Estimated by a model fitted to DFT

Formula & Theory & Remark & Ideal work of separation [J/m2] \\
\hline
V$_2$AlC(0001)/Y$_5$Ge$_3$(0001) interface & surrogate r²SCAN+rVV10 & - & 3.35 \\
P42/n Zr3Ge(100) on P63/mmc CuAlO2(10-10) & surrogate r²SCAN+rVV10 & this method failed a lab check: work of separation & 2.07 \\
Fd-3m HfMo2(110) on P63/mmc Ti3AlC2(0001) & surrogate r²SCAN+rVV10 & - & 3.97 \\
Nd(0001)/Hf$_5$Ge$_3$(10$\bar{1}$1) interface & surrogate r²SCAN+rVV10 & - & 2.54 \\